Q: What does an ML model of a learned potential give for Te$_{0.75}$Si$_{0.18}$Ge$_{0.07}$ glass?
A: The mass per unit volume is 4.8 g/cm^3.